compound  space group  functional  real part of the dielectric function at 633 nm
LaY3SnPdO  P1, #1  ML-DFT-r2SCAN  2.1
Ba3In10Si3Pd2  Pc, #7  ML-DFT-r2SCAN  -3.2
Pd3Zn  I4_1/acd, #142  ML-DFT-r2SCAN  -8.0
Pd8CaSi2  Immm, #71  ML-DFT-r2SCAN  -5.4
BaAg4As4  I4/m, #87  ML-DFT-r2SCAN  5.5
YRuPdSi2  I-4m2  ML-DFT-r2SCAN  -3.2
Sc6GeTeAs2O  P2/m  ML-DFT-r2SCAN  6.6
Co4Si12Ni2Au3  R-3m  ML-DFT-r2SCAN  5.5
CaAl2Si2Au4  P-4m2, #115  ML-DFT-r2SCAN  -0.1
Pd2AgAl6  C2/m, #12  ML-DFT-r2SCAN  -8.6
Ti2NiAl3  Cmmm  ML-DFT-r2SCAN  -0.6
Li15Hf5Mg8Sc12  Cm  ML-DFT-r2SCAN  -7.2
NaSrMo2H7  Fm-3m, #225  ML-DFT-r2SCAN  1.3
PdZr3Al4  R-3m, #166  ML-DFT-r2SCAN  1.2
Ba2Au3Sn  Fmmm, #69  ML-DFT-r2SCAN  -5.4
Ca2Rh4InSn3  P-4m2  ML-DFT-r2SCAN  -7.0
Nb12Zn3Ge  Pmmm, #47  ML-DFT-r2SCAN  -4.6
CaHfCuNi  Cmcm, #63  ML-DFT-r2SCAN  -3.7
Y2MgGa3  Cm, #8  ML-DFT-r2SCAN  3.6
ScFeAu2  I-4m2, #119  ML-DFT-r2SCAN  -1.6
La8Bi3AsTe4  R-3m, #166  ML-r2SCAN+rVV10  9.3
Zr5Ta5Mo2Pd2Ru2  R3m, #160  ML-DFT-r2SCAN  0.3
BaAu9Sn2  R-3m, #166  ML-DFT-r2SCAN  -7.2
Ca9Al4Fe3  Fm-3m, #225  ML-DFT-r2SCAN  -3.5